Machine-learning estimates, not calculations

At the ML-HSE06 level, Ti on Si's site next to interstitial K in 4H-SiC (P63mc) shows a neutral complex dissociation energy of 1.09 eV.